Approximate values from a learned model for known or invented materials.

[ML-r²SCAN+rVV10] cubic SnTe(111) on C49 ZrSi2(010) (remark: this method failed a lab check): work of interfacial separation = 1.66 J/m^2
[ML-r²SCAN+rVV10] Fd-3m NdPt2(100) on R-3m Bi(01-12) (remark: this method failed a lab check): work of interfacial separation = 1.83 J/m^2
[ML-r²SCAN+rVV10] hexagonal InN(11-20) on hexagonal GaN(10-10) (remark: this method failed a lab check): work of interfacial separation = 2.12 J/m^2
[ML-r²SCAN+rVV10] InSe(0001) (P6_3/mmc) on C11b TaNi2(112) (remark: this method failed a lab check): work of interfacial separation = 1.73 J/m^2